compound	space group	method	spectral extent of optical hyperbolicity [eV]
monoclinic RhHf2Ge3	#8	ML-r2SCAN	0.000
orthorhombic PtNi5	#65	ML-r2SCAN	0.000